Estimates, from a fitted model

# ML-estimated band gap energy [eV]; ML-estimated bulk modulus K [GPa]
Pd₃Sb₄Zr₃ is 0.31, 116
Zr₀.₈Hf₀.₂GeTe₄ is 0.49, 30.5
CuInSe₀.₄₁S₁.₅₉ is 1.4, 65
Rb₂NaLuBr₆ is 5.6, 17.2
YErTeSe3I4 is 1.5, 21.6
Fe0.98Mn0.02ClO is 2.4, 35.7
RbNa₀.₁Li₀.₉P₂O₆ is 7.4, 35.0
Sb₁.₉₉Co₀.₀₁S₃ is 1.7, 27.0